These calculated values have been blurred a little, so none is exact

compound & case & method & binding energy in the neutral charge state [eV] \\
\hline
hexagonal BN & Be_B-N_B pair & approximate HSE06 & 2.15 \\